Neural-network predictions for known or invented materials.

According to ML-r2SCAN+rVV10, against HSE06's band edges, nitrogen at the fluorine position (N$_{\mathrm{F}}$) in Cl$_{3}$Te$_{3}$F$_{3}$ in R-3 has an ionisation energy of the defect's deepest level with respect to the closer band edge of 0.91 eV.
According to ML-r2SCAN+rVV10, against HSE06's band edges, a gold interstitial (Au$_{\mathrm{i}}$) in AgMg$_{2}$InSe$_{4}$ in Cm has an ionisation energy of the defect's deepest level with respect to the closer band edge of 0.202 eV.
According to ML-r2SCAN+rVV10, against HSE06's band edges, a sulfur interstitial (S$_{\mathrm{i}}$) in TiRhSb in F-43m has an ionisation energy of the defect's deepest level with respect to the closer band edge of 0.50 eV.
According to ML-r2SCAN, against HSE06's band edges, interstitial As in B4C in Cm has an ionisation energy of the defect's deepest level with respect to the closer band edge of 1.51 eV.